{"compound": "IrPdIn2(111) surface", "space_group": "Fm-3m", "method": "ML-DFT-r2SCAN", "WF [eV]": 4.45}
{"compound": "KWO3(11-20) surface", "space_group": "P6_3/mmc", "method": "ML-DFT-r2SCAN", "WF [eV]": 3.55}
{"compound": "Tb3Zr2Fe6B22(010) surface", "space_group": "Cmc2_1", "method": "ML-DFT-r2SCAN", "WF [eV]": 4.11}
{"compound": "MoNi2Pd6(310) surface", "space_group": "C2/m", "method": "ML-DFT-r2SCAN", "WF [eV]": 4.89}
{"compound": "RbTa3Br3(100) surface", "space_group": "P2_1/m", "method": "ML-DFT-r2SCAN", "WF [eV]": 3.26}
{"compound": "BaSr2CaCu2(11-20) surface", "space_group": "P6_3/mmc", "method": "ML-DFT-r2SCAN", "WF [eV]": 2.56}
{"compound": "SrHf3Ge4(001) surface", "space_group": "Pmmn", "method": "ML-DFT-r2SCAN", "WF [eV]": 1.95}
{"compound": "BaAsN(010) surface", "space_group": "C2/m", "method": "ML-DFT-r2SCAN", "WF [eV]": 2.50}
{"compound": "Mn2Re(111) surface", "space_group": "Cmmm", "method": "ML-DFT-r2SCAN", "WF [eV]": 4.23}
{"compound": "Co2Pt3(100) surface", "space_group": "P4/nmm", "method": "ML-DFT-r2SCAN", "WF [eV]": 4.85}
{"compound": "Ba2Zr2Al11CuIr6(10-10) surface", "space_group": "P6_3/mmc", "method": "ML-DFT-r2SCAN", "WF [eV]": 3.28}
{"compound": "Y5Rh4Zn(001) surface", "space_group": "P4/mmm", "method": "ML-DFT-r2SCAN", "WF [eV]": 3.78}